Properties predicted by machine learning for possibly hypothetical materials (not simulated directly):

* orthorhombic NaGeAsSe (Pca2₁, no. 29): ML-r2SCAN shear modulus 12.2 GPa
* orthorhombic Cd₂AsP (P2₁2₁2₁, no. 19): ML-HSE06 predicted band gap 0.88 eV
* amorphous Ga25Sb23Te38S14: an ML model of a learned potential density 5.24 g/cm³
* triclinic Rh₄Zn₃Sc₂Se₁₂ (P-1, no. 2): ML-r2SCAN and r2SCAN+rVV10 static dielectric constant 18.0
* Ga4Ca3P2 (P-1): ML-r2SCAN predicted band gap 0.00 eV
* monoclinic ThTl₂Br₆ (P2₁/c, no. 14): ML-r2SCAN+rVV10 hole mass 2.46 m_e
* (201) triclinic MoSn₂O₆ surface (P-1, no. 2), from the bulk band edges: ML-r2SCAN+U ionization energy 6.32 eV
* BaCuPS4 (I-4), (101) surface: an ML model of the study of adsorption in HSE06 (starting from r2SCAN's structures) adsorption energy of OH by HSE06 0.87 eV